Machine-learning estimates, not calculations

estimated HSE06 gives N on O's site next to Se on O's site in rutile GeO2 (space group P42/mnm) (remark: shallow levels aren't counted) a transition level below conduction band (+1/0) of 1.99 eV.

ML-HSE06 predicts that a pair made of Cr in an interstitial position and a F-for-S substitution (Cr$_{i}$–F$_{S}$) in molybdenite (MoS$_{2}$) (space group P6$_{3}$/mmc) (remark: shallow levels aren't counted) has a transition level above valence band (+2/+1) of 0.09 eV.

surrogate HSE06 predicts that a pair made of a Ti-for-Hf substitution and a Li-for-Hf substitution (Ti$_{Hf}$–Li$_{Hf}$) in ordered Hf$_{0.5}$Zr$_{0.5}$O$_{2}$ (space group Pc) (alloy with ordered site occupancy) has a binding energy (positive if they attract) (Li_Hf(+1) + Ti_Hf(+1) → Li_Hf–Ti_Hf(+2)) of 0.34 eV.

estimated HSE06 predicts that a pair made of Ni in an interstitial position and an In-for-Ti substitution (Ni$_{i}$–In$_{Ti}$) in rutile TiO$_{2}$ (space group P4$_{2}$/mnm) has a binding energy (positive if they attract) (In_Ti(-1) + Ni_i(+1) → In_Ti–Ni_i(0)) of 0.18 eV.

estimated HSE06 predicts that a pair made of a Sn-for-Al substitution and a F-for-O substitution (Sn$_{Al}$–F$_{O}$) in corundum (Al$_{2}$O$_{3}$) has a binding energy (positive if they attract) (between neutral defects) of 3.73 eV.

ML-estimated r²SCAN predicts that Va$_{Te}$-mediated F$_{Te}$ diffusion in zinc-blende CdTe (space group F-43m) (1+ charge state) has a migration barrier of 1.64 eV.

ML-predicted HSE06 predicts that a pair made of N in an interstitial position and a Sb-for-Zn substitution (N$_{i}$–Sb$_{Zn}$) in B4 ZnO has a binding energy (positive if they attract) (Sb_Zn(+3) + N_i(0) → Sb_Zn–N_i(+3)) of 0.16 eV.

estimated r²SCAN gives Va$_{Ga}$-mediated P$_{Ga}$ diffusion in zinc-blende GaSb (space group F-43m) (neutral charge state) a migration barrier of 1.84 eV.